Calculated results with some random noise added

Formula; Symmetry; System; Theory; Result
cubic BN; -; (Be(B)–C(B)) defect complex; approximate HSE06; binding energy (positive if they attract) (Be_B(-1) + C_B(+1) → Be_B–C_B(0)) 0.56 eV
HfZrO4; Pc; C on O's site next to Ga on Hf's site, an ordered alloy; approximate HSE06; binding energy (positive if they attract) (C_O(+2) + Ga_Hf(-1) → C_O–Ga_Hf(+1)) 2.15 eV
monoclinic ZrO₂; -; (Ge(Zr)–V(O)) defect complex; approximate HSE06; transition level above valence band (+2/0) 3.37 eV
baddeleyite-type HfO₂; -; (Sr(Hf)–Hᵢ) defect complex; approximate HSE06; binding energy (positive if they attract) (Fermi level at mid-gap) 0.65 eV